Neural-network predictions.

We ran an ML model of the study of adsorption in HSE06+D4 (starting from r2SCAN's structures) on a Ca1 Cu23 Mg3 Pd9(0001) slab [#146] and found that its H adsorption energy (HSE06+D4) is -0.59 eV.